trigonal Sc3PdRh2 in P-3m1, no. 164 by ML-r²SCAN → plasma frequency ω_p 5.19 eV